# Output of a DFT surrogate for materials that may not exist (not simulated directly)

[ML-r²SCAN+rVV10] a-Te0.6Al0.28Se0.12 (remark: a learned potential made the glass): elastic modulus (E) = 23.2 GPa